Estimates from a network trained on simulations for possibly hypothetical materials.

triclinic Ca6ScSn2NCl4 [#2]
functional: ML-r2SCAN+rVV10
electron band mass: 0.5 m0

monoclinic Tl3YBi2Se6 [#12], Sb_Se
functional: ML-HSE06 hybrid DFT
remark: further charges may be stable
ε(0/+1) − Ev: 0.0 eV

monoclinic Y6Cu7Pt11O3 [#15], V_Y[0], Y-rich
functional: ML-r2SCAN+U
ΔEf: 5.7 eV

a-Ge36S53Si11
functional: ML-r2SCAN+D3
remark: a learned potential made the glass
estimated electronic band gap ignoring tail states: 1.9 eV